{"formula": "AlBeNa3O8Si2", "sg": "P21212, No. 18", "case": "300 K", "xc": "ML-r2SCAN", "isotopically pure κ_ph [W/(m K)]": 4}
{"formula": "BF5Pd", "sg": "P4/n, No. 85", "xc": "ML-r2SCAN", "estimated bandgap [eV]": 1.6}
{"formula": "Fe83Si9P8 metallic glass (at.%)", "xc": "ML-r2SCAN", "remark": "a learned potential made the glass", "per-atom formation energy [eV atom⁻¹]": -0.1}
{"formula": "Sr2SmNi2PrO7", "sg": "Ima2", "xc": "ML-HSE06", "remark": "4f levels left out", "estimated bandgap [eV]": 2.6}
{"formula": "Si0.25Ge0.6875Sn0.0625/InP heterostructure, (001) orientation, at the in-plane lattice constant of GaAs", "xc": "ML-HSE06+SOC", "remark": "this method failed a lab check", "barrier height for holes going from Si0.25Ge0.6875Sn0.0625 to InP [eV]": 0.7}
{"formula": "Ca3SnTe4", "sg": "R-3m, No. 166", "xc": "ML-QSGW", "estimated bandgap [eV]": 2.4}
{"formula": "BaHf2S6Sn", "sg": "P21/m, No. 11", "xc": "ML-r²SCAN+rVV10", "electron effective mass [m_0]": 0.6}
{"formula": "amorphous Hf41Se38S21", "xc": "ML-r²SCAN with HSE06's shift", "remark": "a learned potential made the glass; this method failed a lab check", "estimated Tauc band gap [eV]": 2.6}
{"formula": "Mn3W in contact with amorphous ZrO2", "xc": "ML-r2SCAN", "remark": "a learned potential made the glass", "unrelaxed W_sep [J m⁻²]": 3.0}
{"formula": "Co2Ga4Pd5Sc", "sg": "Fm-3m, No. 225", "xc": "ML-r2SCAN", "average linear thermal expansivity at T = 300 K [10⁻⁶/K]": 14}
{"formula": "La6NiTe11Zr4", "sg": "P-6m2, No. 187", "xc": "ML-HSE06", "estimated bandgap [eV]": 0.0}
{"formula": "O6TaVZn", "sg": "Pbcn, No. 60", "case": "(010)-oriented surface", "xc": "ML-r2SCAN", "surface energy per unit area [J m⁻²]": 0.7}